The numbers that follow are not calculations or measurements: all are machine-learned estimates of what the specified method would give. Some random noise has been added.

For one Hf atom in an interstitial position at the plane of contact between Ca and SiGe(001) (remark: an idealized interface), the ML-estimated r²SCAN segregation energy (final minus initial energy as the dopant leaves the semiconductor interior for the best interface site) is -1.43 eV.
For substitutional Zn on the Ge site placed at the TiAl2-on-Ge(001) interface (remark: an idealized interface), the segregation energy (minimum dopant energy over interface sites minus its energy within the semiconductor) expected from ML-estimated r²SCAN is -1.2 eV.
Here the segregation energy (minimum dopant energy over interface sites minus its energy within the semiconductor) for the Ga_Si substitutional defect at the ScB12/Si(001) interface (remark: an idealized interface) is given by ML-estimated r²SCAN as -1.68 eV.
The ML-estimated r²SCAN segregation energy (minimum dopant energy over interface sites minus its energy within the semiconductor) for an interstitial Au atom sitting between the Ca (fcc) film and the Si(110) surface (remark: an idealized interface) is -3.8 eV.
Note that the ML-estimated r²SCAN interfacial segregation energy for an extra Cl atom between lattice sites at the interface between Yb and Si(111) (remark: an idealized interface) is -4.4 eV.
If ML-estimated r²SCAN is used for the TiZrO4/Ge(001) heterointerface hosting a single Sc interstitial (remark: an idealized interface; a learned potential made the glass), the resulting segregation energy is about -4.8 eV.
The ML-estimated r²SCAN functional places the dopant segregation energy for a single Na interstitial at the boundary between Ge(001) and a film of Ru (remark: an idealized interface) at -1.81 eV.
Based on ML-estimated r²SCAN, the minimum segregation energy (interface minus semiconductor interior, at the most favourable site) for the S-on-Si substitution located at the Si(111)/LaSe boundary (remark: an idealized interface) is estimated at about -2.71 eV.
In this work, the minimum segregation energy (interface minus semiconductor interior, at the most favourable site) for the C_Si substitutional defect at an interface site in the Pt2Si (ThH2 type)/Si(111) stack (remark: an idealized interface) at the ML-estimated r²SCAN level is 1.52 eV.
